{"formula": "a-W-Cr-Co (23 at.% Cr and 10 at.% Co, balance W)", "xc": "ML-r2SCAN", "remark": "a learned potential made the glass", "formation energy [eV/atom]": 0.42}